Q: What does ML-r2SCAN+rVV10 give for the (102) surface of AgMg2InTe4 (space group I-42m) (from the bulk band edges)?
A: The VBM depth below vacuum is 5.67 eV.

Task: estimate the ML-DFT-r2SCAN result for the (010) surface of Ba3RaMg8F28 (space group Cmmm) (from the bulk band edges).
Answer: VBM depth below vacuum 8.59 eV

Task: estimate the ML-r2SCAN+U result for the SrMn2F6(0001) surface (space group P-31m) (from the bulk band edges).
Answer: VBM depth below vacuum 5.18 eV

Q: What does ML-r2SCAN+rVV10 give for the Al3SbTe2Se(011) surface (space group C2/c) (from the bulk band edges)?
A: The VBM depth below vacuum is 5.60 eV.

Task: estimate the ML-DFT-HSE06 result for the (100) surface of Y2MoO5 (space group P4/m) (from the bulk band edges).
Answer: VBM depth below vacuum 4.62 eV

Task: estimate the ML-r2SCAN+rVV10 result for the Ba2HfTe2Se2(100) surface (space group I4/mmm) (from the bulk band edges).
Answer: VBM depth below vacuum 4.74 eV

Task: estimate the ML-DFT-HSE06 result for the Ba2MgAl2As4(20-1) surface (space group C2/m) (from the bulk band edges).
Answer: VBM depth below vacuum 3.60 eV

Task: estimate the ML-DFT-HSE06 result for the (121) surface of MnSi2Te4Se (space group P4/m) (from the bulk band edges).
Answer: VBM depth below vacuum 5.76 eV

Task: estimate the ML-DFT-r2SCAN result for the Al2Ge2O7(110) surface (space group C2/m) (from the bulk band edges).
Answer: VBM depth below vacuum 8.36 eV

Q: What does ML-DFT-HSE06 give for the (021) surface of BaCrP2O7 (space group P-1) (from the bulk band edges)?
A: The VBM depth below vacuum is 5.63 eV.

Task: estimate the ML-DFT-HSE06 result for the (1-10) surface of CaH4Ta2O8 (space group P-1) (from the bulk band edges).
Answer: VBM depth below vacuum 8.20 eV

Q: What does ML-DFT-HSE06 give for the Sc2(SeO4)3(10-14) surface (space group R-3) (from the bulk band edges)?
A: The VBM depth below vacuum is 9.18 eV.

Task: estimate the ML-DFT-HSE06 result for the CoSbP(100) surface (space group Pbca) (from the bulk band edges).
Answer: VBM depth below vacuum 5.06 eV

Q: What does ML-DFT-HSE06 give for the Rb2MnU3O11(311) surface (space group C2/c) (from the bulk band edges)?
A: The VBM depth below vacuum is 6.10 eV.

Task: estimate the ML-DFT-HSE06 result for the SrAgSBr(01-18) surface (space group R-3m) (from the bulk band edges).
Answer: VBM depth below vacuum 5.60 eV

Task: estimate the ML-r2SCAN+rVV10 result for the (H3O)Al(H5O2)F5·2H2O(010) surface (space group Pc) (from the bulk band edges).
Answer: VBM depth below vacuum 8.65 eV

Task: estimate the ML-DFT-r2SCAN result for the rocksalt aluminum nitride(210) surface (from the bulk band edges).
Answer: VBM depth below vacuum 5.20 eV

Q: What does ML-DFT-r2SCAN give for the (100) surface of Lu10S19 (space group P42/n) (from the bulk band edges)?
A: The VBM depth below vacuum is 5.01 eV.

Q: What does ML-DFT-r2SCAN give for the BaIrTeO6(0001) surface (space group P312) (from the bulk band edges)?
A: The VBM depth below vacuum is 2.74 eV.

Task: estimate the ML-r2SCAN+rVV10 result for the HgGe3Te4(111) surface (space group P-4m2) (from the bulk band edges).
Answer: VBM depth below vacuum 4.64 eV

Q: What does ML-DFT-r2SCAN give for the BiCuTiO4(3-2-11) surface (space group P3) (from the bulk band edges)?
A: The VBM depth below vacuum is 4.79 eV.

Q: What does ML-DFT-r2SCAN give for the CdPuO4(061) surface (space group Cmmm) (from the bulk band edges)?
A: The VBM depth below vacuum is 6.32 eV.

Q: What does ML-r2SCAN+rVV10 give for the CaGe2F6(001) surface (space group P-1) (from the bulk band edges)?
A: The VBM depth below vacuum is 6.63 eV.

Q: What does ML-DFT-HSE06 give for the (100) surface of RhGeSe (space group P21/c) (from the bulk band edges)?
A: The VBM depth below vacuum is 5.51 eV.

Q: What does ML-DFT-r2SCAN give for the AgCd2CoO4(101) surface (space group I-42m) (from the bulk band edges)?
A: The VBM depth below vacuum is 5.43 eV.

Task: estimate the ML-DFT-r2SCAN result for the RbNH2SO3(100) surface (space group Pbcm) (from the bulk band edges).
Answer: VBM depth below vacuum 6.69 eV

Q: What does ML-r2SCAN+U give for a (10-1)-oriented surface of Ba3NiNb2O9 (barium nickel niobate) (space group P1) (from the bulk band edges)?
A: The VBM depth below vacuum is 5.11 eV.

Q: What does ML-DFT-HSE06 give for the (100) surface of LaInF6 (space group Fm-3m) (from the bulk band edges)?
A: The VBM depth below vacuum is 11.56 eV.

Task: estimate the ML-DFT-HSE06 result for the Ru2AsP3(210) surface (space group Pm) (from the bulk band edges).
Answer: VBM depth below vacuum 5.42 eV

Q: What does ML-DFT-r2SCAN give for the La3TaO7(131) surface (space group Cmcm) (from the bulk band edges)?
A: The VBM depth below vacuum is 5.71 eV.

Task: estimate the ML-DFT-r2SCAN result for the Mg2ZnAs2(121) surface (space group Ibam) (from the bulk band edges).
Answer: VBM depth below vacuum 4.31 eV

Task: estimate the ML-r2SCAN+rVV10 result for the (0001) surface of KSmSeS (space group P-3) (from the bulk band edges) (remark: 4f levels left out).
Answer: VBM depth below vacuum 2.23 eV